Machine-learning estimates, not calculations

Q: What does estimated HSE06 hybrid DFT give for a Ta–Mg defect pair (Ta_Al–Mg_Al) in α-alumina [R-3c, #167] (remark: shallow levels aren't counted)?
A: The (-2/-3) triple acceptor level below the conduction band is 0.25 eV.